Estimated by a model fitted to DFT

* zinc-blende GaAs [F-43m], C on As's site next to Cl on As's site: ML-HSE06 hybrid DFT binding energy (energy cost of separating the pair) for Fermi energy at the conduction band edge 0.22 eV
* 3C-SiC [F-43m], Ag on C's site next to vanadium (V, which isn't a vacancy) on Si's site: ML-HSE06 hybrid DFT (remark: shallow levels aren't counted) (+1/0) charge transition level above the VBM 0.7 eV
* monoclinic zirconium dioxide, complex formed by a germanium-for-zirconium substitution and a phosphorus-for-oxygen substitution: surrogate HSE06 hybrid DFT binding energy (energy cost of separating the pair) for Ge_Zr^0 + P_O^-1 -> (Ge_Zr–P_O)^-1 1.53 eV
* TaN [P-6m2], vanadium migration by the vacancy mechanism, WC-type, on N's site, paired with a vacancy of N: estimated r2SCAN meta-GGA migration barrier 4.71 eV
* aluminum nitride (AlN), complex formed by a calcium-for-aluminum substitution and a selenium-for-nitrogen substitution: ML-HSE06 hybrid DFT binding energy (energy cost of separating the pair) for neutral pair from neutral constituents 4.89 eV
* α-aluminum oxide, complex formed by an iron interstitial defect and a nitrogen interstitial defect: ML-estimated HSE06 hybrid DFT (remark: shallow levels aren't counted) (+4/+3) charge transition level above the VBM 0.8 eV
* germanium (Ge), complex formed by a substitutional arsenic dopant and a lithium interstitial defect: ML-HSE06 hybrid DFT binding energy (energy cost of separating the pair) for Fermi energy at the conduction band edge 0.05 eV
* beta-gallium(III) oxide [C2/m], complex formed by a boron-for-gallium substitution and a nitrogen-for-oxygen substitution: ML-HSE06 hybrid DFT binding energy (energy cost of separating the pair) for Fermi level at the host's own trapped hole's level 1.88 eV
* HfO2 [Pca21], Sr on Hf's site next to Te on O's site: ML-predicted HSE06 hybrid DFT (remark: shallow levels aren't counted) (+2/0) charge transition level above the VBM 1.69 eV
* bixbyite indium(III) oxide, niobium–vacancy pair moving on the indium sublattice, doubly negative: ML-r2SCAN meta-GGA migration barrier 2.85 eV
* monoclinic ordered Hf0.5Zr0.5O2 [Pc], complex formed by a copper-for-zirconium substitution and a fluorine-for-oxygen substitution, chemically ordered alloy: ML-estimated HSE06 hybrid DFT binding energy (energy cost of separating the pair) for Cu_Zr^-1 + F_O^+1 -> (Cu_Zr–F_O)^0 0.71 eV
* rhombohedral LAO [R-3c], complex formed by a calcium-for-aluminum substitution and a fluorine-for-oxygen substitution: ML-estimated HSE06 hybrid DFT (remark: shallow levels aren't counted) (+2/+1) charge transition level above the VBM 0.34 eV
* quartz (silica) [P3221], complex formed by a phosphorus-for-oxygen substitution and a copper interstitial defect: ML-HSE06 hybrid DFT binding energy (energy cost of separating the pair) for Fermi energy at the conduction band edge 0.24 eV
* beta-silicon nitride, complex formed by a selenium-for-nitrogen substitution and a zirconium-for-silicon substitution: ML-estimated HSE06 hybrid DFT (remark: shallow levels aren't counted) (+1/0) charge transition level above the VBM 3.36 eV
* gallium nitride (GaN), complex formed by an yttrium-for-gallium substitution and a gallium vacancy: ML-predicted HSE06 hybrid DFT (remark: shallow levels aren't counted) acceptor ionization energy (0/-1) 1.46 eV
* aluminum arsenide (AlAs), complex formed by a boron-for-aluminum substitution and a hafnium-for-aluminum substitution: estimated HSE06 hybrid DFT binding energy (energy cost of separating the pair) for neutral pair from neutral constituents 0.15 eV
* wurtzite beryllium oxide, complex formed by an iodine-for-oxygen substitution and a zirconium-for-beryllium substitution: surrogate HSE06 hybrid DFT (remark: shallow levels aren't counted) (+2/+1) charge transition level above the VBM 5.07 eV